Properties predicted by machine learning for known or invented materials (not calculations).

Task: estimate the ML-r2SCAN result for In3Pt2 (Immm, orthorhombic).
Answer: 700–1350 nm absorption cross section per volume of a sphere in water in the small-particle limit 5.6 μm²/μm³

Q: What does ML-r2SCAN give for Sr2Pt4MgAs3 (P-4m2, tetragonal)?
A: The 700–1350 nm absorption cross section per volume of a sphere in water in the small-particle limit is 8.6 μm²/μm³.

Task: estimate the ML-r2SCAN result for ScIrGa5 (P4/mmm, tetragonal).
Answer: 700–1350 nm absorption cross section per volume of a sphere in water in the small-particle limit 5.3 μm²/μm³

Q: What does ML-r2SCAN give for PdAu3In (Cmcm, orthorhombic)?
A: The 700–1350 nm absorption cross section per volume of a sphere in water in the small-particle limit is 3.5 μm²/μm³.

Q: What does ML-r2SCAN give for Y4In6AgRu (P4/m)?
A: The 700–1350 nm absorption cross section per volume of a sphere in water in the small-particle limit is 5.0 μm²/μm³.

Q: What does ML-r2SCAN give for Ca2MgSn9 (P4/mmm)?
A: The 700–1350 nm absorption cross section per volume of a sphere in water in the small-particle limit is 1.4 μm²/μm³.

Q: What does ML-r2SCAN give for ZrMgRhPd (F-43m)?
A: The 700–1350 nm absorption cross section per volume of a sphere in water in the small-particle limit is 7.8 μm²/μm³.

Task: estimate the ML-r2SCAN result for Al8PdRhAu6 (Fmmm, orthorhombic).
Answer: 700–1350 nm absorption cross section per volume of a sphere in water in the small-particle limit 4.0 μm²/μm³

Task: estimate the ML-r2SCAN result for Sc2AuGe9 (P4/mmm).
Answer: 700–1350 nm absorption cross section per volume of a sphere in water in the small-particle limit 2.0 μm²/μm³

Q: What does ML-r2SCAN give for Zr2CuZn (P4/mmm, tetragonal)?
A: The 700–1350 nm absorption cross section per volume of a sphere in water in the small-particle limit is 5.7 μm²/μm³.

Q: What does ML-r2SCAN give for La4Zn8Ni3Rh16Au (P63/mmc, hexagonal)?
A: The 700–1350 nm absorption cross section per volume of a sphere in water in the small-particle limit is 3.9 μm²/μm³.

Task: estimate the ML-r2SCAN result for Mg3PtIn4 (C2/m, monoclinic).
Answer: 700–1350 nm absorption cross section per volume of a sphere in water in the small-particle limit 2.5 μm²/μm³

Task: estimate the ML-r2SCAN result for Mg3CuPt3 (C2/m, monoclinic).
Answer: 700–1350 nm absorption cross section per volume of a sphere in water in the small-particle limit 5.0 μm²/μm³

Q: What does ML-r2SCAN give for TaTiMn4Cr3 (R3, rhombohedral)?
A: The 700–1350 nm absorption cross section per volume of a sphere in water in the small-particle limit is 3.7 μm²/μm³.

Task: estimate the ML-r2SCAN result for La4RhAg3 (Pmm2, orthorhombic).
Answer: 700–1350 nm absorption cross section per volume of a sphere in water in the small-particle limit 6.5 μm²/μm³

Task: estimate the ML-r2SCAN result for SrIrZn5 (P4/mmm, tetragonal).
Answer: 700–1350 nm absorption cross section per volume of a sphere in water in the small-particle limit 5.6 μm²/μm³

Task: estimate the ML-r2SCAN result for Zr6IrV4 (Cmcm, orthorhombic).
Answer: 700–1350 nm absorption cross section per volume of a sphere in water in the small-particle limit 4.3 μm²/μm³

Q: What does ML-r2SCAN+rVV10 give for SrZr4O8 (C2/m)?
A: The 700–1350 nm absorption cross section per volume of a sphere in water in the small-particle limit is 19 μm²/μm³.

Q: What does ML-r2SCAN+rVV10 give for CuMgSn2Te4 (P2/m, monoclinic)?
A: The 700–1350 nm absorption cross section per volume of a sphere in water in the small-particle limit is 4.1 μm²/μm³.

Task: estimate the ML-r2SCAN result for ScZnAl3 (I4mm, tetragonal).
Answer: 700–1350 nm absorption cross section per volume of a sphere in water in the small-particle limit 3.7 μm²/μm³

Task: estimate the ML-r2SCAN result for Co6IrPt5 (R-3, rhombohedral).
Answer: 700–1350 nm absorption cross section per volume of a sphere in water in the small-particle limit 3.3 μm²/μm³

Q: What does ML-r2SCAN give for Hf5ZrZn3As4Pd6 (Pm, monoclinic)?
A: The 700–1350 nm absorption cross section per volume of a sphere in water in the small-particle limit is 5.4 μm²/μm³.

Task: estimate the ML-r2SCAN result for YbCo (Pm-3m, cubic).
Answer: 700–1350 nm absorption cross section per volume of a sphere in water in the small-particle limit 6.0 μm²/μm³

Q: What does ML-r2SCAN give for AlAg2 (I4/mmm, tetragonal)?
A: The 700–1350 nm absorption cross section per volume of a sphere in water in the small-particle limit is 4.5 μm²/μm³.

Q: What does ML-r2SCAN give for Ba3Rh3Ga8 (Immm, orthorhombic)?
A: The 700–1350 nm absorption cross section per volume of a sphere in water in the small-particle limit is 6.1 μm²/μm³.

Q: What does ML-r2SCAN give for ordered Sr0.4Ca0.6N (P-6, hexagonal)?
A: The 700–1350 nm absorption cross section per volume of a sphere in water in the small-particle limit is 15 μm²/μm³.

Task: estimate the ML-r2SCAN result for Sc3BeRh2In3 (P-62m, hexagonal).
Answer: 700–1350 nm absorption cross section per volume of a sphere in water in the small-particle limit 5.1 μm²/μm³

Q: What does ML-r2SCAN give for LaScS2 (I-42m, tetragonal)?
A: The 700–1350 nm absorption cross section per volume of a sphere in water in the small-particle limit is 11 μm²/μm³.

Q: What does ML-r2SCAN give for BaCaAlPd2 (Pm, monoclinic)?
A: The 700–1350 nm absorption cross section per volume of a sphere in water in the small-particle limit is 6.4 μm²/μm³.

Task: estimate the ML-r2SCAN result for Zr2Si3 (Fdd2, orthorhombic).
Answer: 700–1350 nm absorption cross section per volume of a sphere in water in the small-particle limit 4.3 μm²/μm³

Q: What does ML-r2SCAN give for Ca2Pd3SiAl4 (P-4m2, tetragonal)?
A: The 700–1350 nm absorption cross section per volume of a sphere in water in the small-particle limit is 4.4 μm²/μm³.

Task: estimate the ML-r2SCAN result for Ta3Nb2W (Imma, orthorhombic).
Answer: 700–1350 nm absorption cross section per volume of a sphere in water in the small-particle limit 5.3 μm²/μm³